Machine-learning estimates, not calculations

{"formula": "Au(111)/InBi(001) stack", "xc": "ML-r2SCAN+rVV10", "work of separation [J/m²]": 1}
{"formula": "Fd-3m PrMg2(111) on Fm-3m TiC(100)", "xc": "ML-r2SCAN+rVV10", "work of separation [J/m²]": 2.1}
{"formula": "Pnnm FeP2(001) on C2/m NiPS3(001)", "xc": "ML-r2SCAN+rVV10", "work of separation [J/m²]": 0.9}
{"formula": "Fm-3m YB12(110) on I4/mcm Fe2B(001)", "xc": "ML-r2SCAN+rVV10", "work of separation [J/m²]": 4.8}
{"formula": "BAs(110)/ScNbO4(010) stack", "xc": "ML-r2SCAN+rVV10", "work of separation [J/m²]": 0.5}
{"formula": "NbRh3(100)/Sb2AsS2(20-1) stack", "xc": "ML-r2SCAN+rVV10", "remark": "this method failed a lab check: work of separation", "work of separation [J/m²]": 2.2}
{"formula": "Cu2HgSiSe4(010)/monoclinic HfO2(10-1) stack", "xc": "ML-r2SCAN+rVV10", "work of separation [J/m²]": 0.6}
{"formula": "YSb(100)/BaSnO3(100) stack", "xc": "ML-r2SCAN+rVV10", "remark": "this method failed a lab check: work of separation", "work of separation [J/m²]": 1.5}